ML-r2SCAN+rVV10 predicts that amorphous Ge31Sb24Te25S20 (remark: a learned potential made the glass) has an energy of formation of 0.0 eV atom⁻¹.

ML-r2SCAN+rVV10 with HSE06 band edges predicts that the Al3Sc(111)–SrO(001) interface has a Schottky barrier to the conduction band of 1.4 eV.